Surrogate-model predictions

Pm$\bar{3}$m TbMg (110) on I4/mmm TaNi$_{2}$ (110)
functional: ML-predicted r2SCAN+rVV10
work of separation: 3.18 J m-2

Pnma Ni2Si(001) on R-3m CuGaO2(01-12)
functional: ML-predicted r2SCAN+rVV10
remark: this method failed a lab check: work of separation
work of separation: 1.45 J m-2

Pm$\bar{3}$m Ti$_{3}$InN (100) on Pm$\bar{3}$n Mo$_{3}$Si (110)
functional: ML-predicted r2SCAN+rVV10
work of separation: 4.15 J m-2

Pna2$_{1}$ MgSiN$_{2}$ (100) on Pnma Sr$_{2}$Si (010)
functional: ML-predicted r2SCAN+rVV10
work of separation: 1.73 J m-2

Pm$\bar{3}$m ScAl$_{3}$ (100) on P4mm BaTiO$_{3}$ (100)
functional: ML-predicted r2SCAN+rVV10
remark: this method failed a lab check: work of separation
work of separation: 2.41 J m-2

I4$_{1}$/amd YSi$_{2}$ (001) on P6$_{3}$/mmc PtSn (10$\bar{1}$1)
functional: ML-predicted r2SCAN+rVV10
work of separation: 2.8 J m-2

P4/mbm Hf$_{3}$Ge$_{2}$ (100) on P4$_{1}$32 Ta$_{3}$Al$_{2}$C (100)
functional: ML-predicted r2SCAN+rVV10
work of separation: 4.9 J m-2

Fm$\bar{3}$m Pd (100) on P6$_{3}$/mmc Sr (10$\bar{1}$1)
functional: ML-predicted r2SCAN+rVV10
work of separation: 2.83 J m-2

R$\bar{3}$m NaScO$_{2}$ (0001) on Pa$\bar{3}$ PtAs$_{2}$ (110)
functional: ML-predicted r2SCAN+rVV10
work of separation: 0.57 J m-2

Pm$\bar{3}$m NdB$_{6}$ (111) on P$\bar{6}$2m Pd$_{2}$Ge (11$\bar{2}$1)
functional: ML-predicted r2SCAN+rVV10
work of separation: 1.91 J m-2

P2$_{1}$/c Sr$_{2}$B$_{2}$O$_{5}$ (001) on P2$_{1}$/m HfSe$_{3}$ (001)
functional: ML-predicted r2SCAN+rVV10
work of separation: 0.35 J m-2

P4/mmm NbIr (100) on Pnma Ni$_{2}$Ge (100)
functional: ML-predicted r2SCAN+rVV10
work of separation: 4.53 J m-2

Im-3m Nb(110) on P63/mmc Pr(0001)
functional: ML-predicted r2SCAN+rVV10
work of separation: 2.73 J m-2

P6/mmm HfB$_{2}$ (11$\bar{2}$0) on Fm$\bar{3}$m Yb (100)
functional: ML-predicted r2SCAN+rVV10
work of separation: 2.7 J m-2

Fm$\bar{3}$m PtIn$_{2}$ (111) on Pnma ZrPtGe (100)
functional: ML-predicted r2SCAN+rVV10
work of separation: 2.59 J m-2

Pm$\bar{3}$m SrTl (110) on P4/mbm Nb$_{3}$Si$_{2}$ (110)
functional: ML-predicted r2SCAN+rVV10
work of separation: 2.51 J m-2

Pm$\bar{3}$m TbHg (110) on Fd$\bar{3}$m Si (110)
functional: ML-predicted r2SCAN+rVV10
remark: this method failed a lab check: work of separation
work of separation: 2.62 J m-2

I$\bar{4}$2m Cu$_{2}$CdSiTe$_{4}$ (001) on F$\bar{4}$3m GaP (100)
functional: ML-predicted r2SCAN+rVV10
work of separation: 0.75 J m-2

P4/mmm FePt(100) on Pmmn RuB2(001)
functional: ML-predicted r2SCAN+rVV10
work of separation: 3.67 J m-2

Fm$\bar{3}$m Pt (111) on Cmcm Ta$_{3}$N$_{5}$ (001)
functional: ML-predicted r2SCAN+rVV10
remark: this method failed a lab check: work of separation
work of separation: 2.14 J m-2

Fm$\bar{3}$m Al (110) on P$\bar{6}$m2 ZrTe (10$\bar{1}$0)
functional: ML-predicted r2SCAN+rVV10
work of separation: 0.73 J m-2

R$\bar{3}$m RbHoS$_{2}$ (10$\bar{1}$4) on P3$_{1}$21 AlPO$_{4}$ (10$\bar{1}$0)
functional: ML-predicted r2SCAN+rVV10
work of separation: 0.58 J m-2

Fm$\bar{3}$m Ca (110) on Fm$\bar{3}$m Fe$_{3}$Al (100)
functional: ML-predicted r2SCAN+rVV10
work of separation: 2.09 J m-2

Immm Nb$_{3}$B$_{4}$ (001) on P3$_{2}$21 SiO$_{2}$ (10$\bar{1}$0)
functional: ML-predicted r2SCAN+rVV10
remark: this method failed a lab check: work of separation
work of separation: 3.4 J m-2

Pnma YF$_{3}$ (101) on R$\bar{3}$m RbLuO$_{2}$ (10$\bar{1}$4)
functional: ML-predicted r2SCAN+rVV10
work of separation: 0.81 J m-2

P63/mcm Zr5Si3(10-10) on R-3m RbHoO2(10-11)
functional: ML-predicted r2SCAN+rVV10
remark: this method failed a lab check: work of separation
work of separation: 1.49 J m-2

Pm-3m ZrRh3(100) on Fm-3m LiBr(110)
functional: ML-predicted r2SCAN+rVV10
remark: this method failed a lab check: work of separation
work of separation: 0.96 J m-2

P6$_{3}$/mmc Ti$_{3}$Al (0001) on Fm$\bar{3}$m Co (100)
functional: ML-predicted r2SCAN+rVV10
work of separation: 5.22 J m-2

Im-3m Li(110) on Fm-3m Al(100)
functional: ML-predicted r2SCAN+rVV10
work of separation: 1.81 J m-2

Pm-3m NdHg(100) on I41/a BaMoO4(001)
functional: ML-predicted r2SCAN+rVV10
remark: this method failed a lab check: work of separation
work of separation: 1.42 J m-2

Pm-3m NdCd(110) on I4/mmm HfH2(112)
functional: ML-predicted r2SCAN+rVV10
work of separation: 2.06 J m-2

Pm$\bar{3}$m PdCu$_{3}$ (100) on Fm$\bar{3}$m Ag (111)
functional: ML-predicted r2SCAN+rVV10
work of separation: 2.89 J m-2